Rough figures, taken from calculations and perturbed at random

{"formula": "β-Si3N4", "case": "C-on-N substitution paired with B on the Si sublattice at nearest-neighbour distance", "xc": "approximate HSE06", "stabilization energy of the pair in B_Si(0) + C_N(+1) + h⁺ → B_Si–C_N(+2) [eV]": 1.27}
{"formula": "ferroelectric orthorhombic HfO2", "case": "nearest-neighbor pair of titanium replacing a hafnium atom and a silicon atom occupying a hafnium site", "xc": "approximate HSE06", "binding energy (positive if they attract) (Si_Hf(-2) + Ti_Hf(-1) → Si_Hf–Ti_Hf(-3)) [eV]": -0.38}
{"formula": "germanium", "case": "Si on Ge's site next to interstitial O", "xc": "approximate HSE06", "binding energy (positive if they attract) (between neutral defects) [eV]": 1.09}
{"formula": "wurtzite AlN", "case": "Be_Al-Hf_Al complex", "xc": "approximate HSE06", "binding energy (positive if they attract) (between neutral defects) [eV]": 5.02}